According to ML-r2SCAN+U, Al<sub>4</sub>F<sub>11</sub>O (space group #1) has an elastic modulus c<sub>13</sub> of 35 GPa.